Surrogate-model predictions

monoclinic HfO2 (#14), La–F defect pair (La_Hf–F_O) / ML-predicted HSE06 hybrid DFT (remark: shallow levels aren't counted) / transition level (0/2−) above Ev: 5.6 eV